Surrogate-model predictions for known or invented materials (not simulated directly)

| compound | space group | system | method | result |
|---|---|---|---|---|
| Sn8ZnBe7As16 | I-4 | T = 300 K | ML-r2SCAN | isotope-pure lattice thermal conductivity (LTC) 19 W m-1 K-1 |
| Be8Cd15BaO24 | P1 | T = 300 K | ML-r2SCAN | isotope-pure lattice thermal conductivity (LTC) 2.4 W m-1 K-1 |
| CaZnP14 | Pnma | at 300 K | ML-r2SCAN | isotope-pure lattice thermal conductivity (LTC) 2.1 W m-1 K-1 |
| VO | Pmmn | T = 300 K | ML-r2SCAN+U | isotope-pure lattice thermal conductivity (LTC) 63 W m-1 K-1 |
| TlAs3PH3O12 | Imma | T = 300 K | ML-r2SCAN | isotope-pure lattice thermal conductivity (LTC) 1.5 W m-1 K-1 |
| In3Sr6B3P14 | P-31m | - | ML-r2SCAN | isotopically pure average lattice thermal conductivity at 300 K (r2SCAN, BTE) 2.5 W m-1 K-1 |
| Sr3BP3O12 | Ibca | T = 300 K | ML-r2SCAN | isotope-pure lattice thermal conductivity (LTC) 1.2 W m-1 K-1 |
| CuPtO2 | I-4m2 | at 300 K | ML-r2SCAN+U | isotope-pure lattice thermal conductivity (LTC) 55 W m-1 K-1 |
| Ga2AgTeAsSe2 | C2/c | at 300 K | ML-r2SCAN | isotope-pure lattice thermal conductivity (LTC) 1.3 W m-1 K-1 |
| TcPt2O6 | Pc | T = 300 K | ML-r2SCAN | isotope-pure lattice thermal conductivity (LTC) 35 W m-1 K-1 |
| LuOBr | R-3m | temperature: 300 | ML-r2SCAN+D4 | isotopically pure average lattice thermal conductivity at 300 K (r2SCAN, BTE) 11 W m-1 K-1 |
| FrK2Ag3As2 | R-3m | - | ML-r2SCAN+rVV10 | isotopically pure average lattice thermal conductivity at 300 K (r2SCAN, BTE) 0.9 W m-1 K-1 |
| MgGd2O4 | P2_1/m | - | ML-r2SCAN | isotopically pure average lattice thermal conductivity at 300 K (r2SCAN, BTE) 4 W m-1 K-1 |
| Be3CdSe4 | Pmn2_1 | - | ML-r2SCAN+rVV10 | isotopically pure average lattice thermal conductivity at 300 K (r2SCAN, BTE) 11 W m-1 K-1 |
| CdZnSe2 | R3m | temperature: 300 | ML-r2SCAN | isotopically pure average lattice thermal conductivity at 300 K (r2SCAN, BTE) 6 W m-1 K-1 |
| Ge3TeSe2 | Pnma | temperature: 300 | ML-r2SCAN+rVV10 | isotopically pure average lattice thermal conductivity at 300 K (r2SCAN, BTE) 1.9 W m-1 K-1 |
| Hg2CdSc6Se12 | P2 | temperature: 300 | ML-r2SCAN+rVV10 | isotopically pure average lattice thermal conductivity at 300 K (r2SCAN, BTE) 1.0 W m-1 K-1 |
| SnCdAsP | I2_12_12_1 | - | ML-r2SCAN | isotopically pure average lattice thermal conductivity at 300 K (r2SCAN, BTE) 11 W m-1 K-1 |
| ZrTm2S5 | P3 | T = 300 K | ML-r2SCAN | isotope-pure lattice thermal conductivity (LTC) 2.9 W m-1 K-1 |
| CuCd2InS4 | I-4 | - | ML-r2SCAN+rVV10 | isotopically pure average lattice thermal conductivity at 300 K (r2SCAN, BTE) 7 W m-1 K-1 |
| SnInSbO6 | P4_2nm | T = 300 K | ML-r2SCAN | isotope-pure lattice thermal conductivity (LTC) 25 W m-1 K-1 |
| Al8BaO14 | Pbam | T = 300 K | ML-r2SCAN | isotope-pure lattice thermal conductivity (LTC) 8 W m-1 K-1 |
| La2ZnSiO6 | P-1 | - | ML-r2SCAN | isotopically pure average lattice thermal conductivity at 300 K (r2SCAN, BTE) 2.4 W m-1 K-1 |
| Zr2TiSn3O12 | R3 | - | ML-r2SCAN+rVV10 | isotopically pure average lattice thermal conductivity at 300 K (r2SCAN, BTE) 7 W m-1 K-1 |
| Sn8Se7SO24 | P-1 | T = 300 K | ML-r2SCAN+rVV10 | isotope-pure lattice thermal conductivity (LTC) 0.8 W m-1 K-1 |
| MnF2 | Pa-3 | T = 300 K | ML-r2SCAN+U | isotope-pure lattice thermal conductivity (LTC) 4 W m-1 K-1 |
| Fr2KRb6Li3Sb4 | P4/nmm | at 300 K | ML-r2SCAN+rVV10 | isotope-pure lattice thermal conductivity (LTC) 0.5 W m-1 K-1 |
| TlGe4BiP6Se18 | P21/c | temperature: 300 | ML-r2SCAN+rVV10 | isotopically pure average lattice thermal conductivity at 300 K (r2SCAN, BTE) 0.4 W m-1 K-1 |
| ZrMgAg2Se4 | P1 | T = 300 K | ML-r2SCAN | isotope-pure lattice thermal conductivity (LTC) 0.5 W m-1 K-1 |
| RuCuCdO6 | P-31c | T = 300 K | ML-r2SCAN+U | isotope-pure lattice thermal conductivity (LTC) 5 W m-1 K-1 |
| Cs2Rb2AlSnAu2 | P3 | at 300 K | ML-r2SCAN | isotope-pure lattice thermal conductivity (LTC) 0.32 W m-1 K-1 |
| Cd2SiAs4 | Pnma | temperature: 300 | ML-r2SCAN+rVV10 | isotopically pure average lattice thermal conductivity at 300 K (r2SCAN, BTE) 3.1 W m-1 K-1 |